Surrogate-model predictions for known or invented materials (not simulated directly):

When the (011̄2) surface of Mn₃CrO₆ (space group R3̄, No. 148) (from the bulk band edges) is calculated with ML-r2SCAN+U, the ionization potential is 5.24 eV.
We ran ML-r2SCAN with HSE06 band edges on La3Sn7 on diamond(110) (remark: this method failed a lab check) and found that its n-type Schottky barrier height is 4.10 eV.